Predictions of a model fitted to DFT for materials that may not exist

Task: estimate the ML-DFT-r2SCAN result for the Pd-Pt-Sn compound PdPt₂Sn₄ [R-3m].
Answer: highest plasma frequency 6.87 eV

Task: estimate the ML-r2SCAN+rVV10 result for As₃GeLa₈Te₄ [R-3m].
Answer: highest plasma frequency 3.53 eV

Q: What does ML-DFT-r2SCAN give for Rh₄Sn₃Sb (rhodium tin antimonide) [Pm]?
A: The highest plasma frequency is 5.76 eV.

Task: estimate the ML-DFT-r2SCAN result for the Ga-Zn compound GaZn₃ [R-3m].
Answer: highest plasma frequency 9.00 eV

Q: What does ML-DFT-r2SCAN give for V₆IrSb₂ (vanadium iridium antimonide) [P-62m]?
A: The highest plasma frequency is 1.81 eV.

Q: What does ML-DFT-r2SCAN give for Ba5Ga2As [I4/mcm]?
A: The highest plasma frequency is 1.77 eV.

Task: estimate the ML-DFT-r2SCAN result for CaBa4Sn2 [P42/mnm].
Answer: highest plasma frequency 0.81 eV

Task: estimate the ML-r2SCAN+rVV10 result for the La-Co-Bi compound LaCoBi₂ [I4/mmm].
Answer: highest plasma frequency 4.13 eV

Q: What does ML-DFT-r2SCAN give for the Ti-Ta-Mn compound Ti₄TaMn [C2/m]?
A: The highest plasma frequency is 3.76 eV.

Q: What does ML-DFT-r2SCAN give for YbY2Rh9 [R-3m]?
A: The highest plasma frequency is 3.78 eV.

Task: estimate the ML-DFT-r2SCAN result for the Ba-Pd-In compound Ba₃Pd₄In₂ [C2/m].
Answer: highest plasma frequency 4.19 eV

Task: estimate the ML-DFT-r2SCAN result for Nb2Mn3Co [P63/mmc].
Answer: highest plasma frequency 2.13 eV

Q: What does ML-DFT-r2SCAN give for HfPd7Ga2 [I4/mmm]?
A: The highest plasma frequency is 3.76 eV.

Q: What does ML-DFT-r2SCAN give for Ag3Sn [I4/mmm]?
A: The highest plasma frequency is 7.21 eV.

Task: estimate the ML-DFT-r2SCAN result for Y₂CoSi₃ (yttrium cobalt silicide) [Fmmm].
Answer: highest plasma frequency 2.37 eV

Q: What does ML-DFT-r2SCAN give for C₂PTeTi₄ [P-6m2]?
A: The highest plasma frequency is 3.49 eV.

Q: What does ML-DFT-r2SCAN give for the Zn-Al-Ga compound ZnAl₂Ga₃ [Cm]?
A: The highest plasma frequency is 9.78 eV.

Q: What does ML-DFT-r2SCAN give for the Pu-Pd-Ga compound PuPd₂Ga₃ [P6/mmm]?
A: The highest plasma frequency is 4.04 eV.

Q: What does ML-DFT-r2SCAN give for the Y-In-Rh compound Y₂InRh₂ [Cmmm]?
A: The highest plasma frequency is 4.80 eV.

Task: estimate the ML-DFT-r2SCAN result for N₂STi₄ [Cmcm].
Answer: highest plasma frequency 3.51 eV

Task: estimate the ML-r2SCAN+rVV10 result for Al₃Bi₂Sc₃Te₂Y₂ [Pm].
Answer: highest plasma frequency 2.55 eV

Task: estimate the ML-DFT-r2SCAN result for the Mn-Sn-Ga compound Mn₂SnGa [P4/mmm].
Answer: highest plasma frequency 4.32 eV

Task: estimate the ML-DFT-r2SCAN result for Sr4AgZn3 [P4/mmm].
Answer: highest plasma frequency 4.82 eV

Q: What does ML-DFT-r2SCAN give for CaAlAu4 [C2/m]?
A: The highest plasma frequency is 5.86 eV.

Q: What does ML-DFT-r2SCAN give for the Hf-Ru-Sn compound HfRu₄Sn₃ [I4/mmm]?
A: The highest plasma frequency is 2.67 eV.

Q: What does ML-r2SCAN+rVV10 give for the Eu-Ca-Bi compound EuCaBi₃ [Pnna]?
A: The highest plasma frequency is 2.71 eV.

Task: estimate the ML-DFT-r2SCAN result for Ti₃Hf₄Si₄ (titanium hafnium silicide) [Immm].
Answer: highest plasma frequency 3.03 eV

Q: What does ML-DFT-r2SCAN give for LaTi₄As₆ (lanthanum titanium arsenide) [R-3m]?
A: The highest plasma frequency is 2.91 eV.

Task: estimate the ML-DFT-r2SCAN result for the Mn-Pt-Ir compound MnPt₈Ir₂ [C2/m].
Answer: highest plasma frequency 3.64 eV

Q: What does ML-DFT-r2SCAN give for NbCrHf [Amm2]?
A: The highest plasma frequency is 1.97 eV.

Task: estimate the ML-DFT-r2SCAN result for Nb₂GaP (niobium gallium phosphide) [Cmcm].
Answer: highest plasma frequency 3.60 eV

Task: estimate the ML-DFT-r2SCAN result for Mo2AgPt [Pmmm].
Answer: highest plasma frequency 6.35 eV